compound, symmetry, system, theory, remark, result
monolayer WSe2/Ni(111), -, -, ML-r²SCAN+rVV10 with HSE06 band edges, this method failed a lab check, electron barrier 0.83 eV
Co24Fe65P11 glass, -, -, ML-DFT (r2SCAN), a learned potential made the glass; the modulus is about 15% above a fully relaxed glass's, Young's modulus 152 GPa
YHf2N3I2, "R3m, rhombohedral", -, ML-hybrid DFT (HSE06), -, predicted band gap 1.88 eV
Ba5(AsO4)3Cl apatite, -, (10-12) face, ML-DFT (r2SCAN), -, ionization energy 5.32 eV
AgGeN2, Pc, -, ML-r²SCAN+rVV10, -, predicted band gap 0.05 eV
Mo2FeIr2, "P4/mbm, tetragonal", -, ML-DFT (r2SCAN), -, formation energy -0.12 eV/atom
V in the Rh matrix (T = 600 K), -, -, ML-DFT (r2SCAN), -, free energy of segregation to grain boundaries -0.13 eV
interface between TiAl and AlN(10-10), -, -, ML-DFT (r2SCAN), -, interface energy 1.90 J/m²
La2Zr2O7, "C2/m, monoclinic", "magnesium dopant on a lanthanum site, at the allowed chemical potentials that minimize its formation energy", ML-r²SCAN with HSE06 band edges, further charges may be stable, formation energy with Fermi level in mid gap 1.28 eV
interface between La(001) and Hf-terminated SrHfO3(101), -, -, ML-r²SCAN+rVV10 with HSE06 band edges, -, electron barrier 1.00 eV
interface between Sc(0001) and V-terminated V2AlC(0001), -, -, ML-r²SCAN+rVV10, this method failed a lab check, work of separation 3.72 J/m²
Sr4ZnN, "C2/m, monoclinic", "nitrogen vacancy migration, path: the easiest", ML-r²SCAN on a learned potential's paths, -, migration barrier 1.36 eV
Hf2N2H, "P-3m1, trigonal", -, ML-DFT (r2SCAN), -, bulk modulus 215 GPa
ordered SrSe0.2Te0.8, "C2/m, monoclinic", -, ML-r²SCAN and r²SCAN+rVV10, -, electronic permittivity 5.25
HfPtGe, "F-43m, cubic", -, ML-DFT (r2SCAN), -, bulk modulus 165 GPa
Sc2Nb2PbO10, "R-3m, rhombohedral", -, ML-DFT (r2SCAN), without LO-TO splitting, highest zone-center phonon frequency 816 cm-1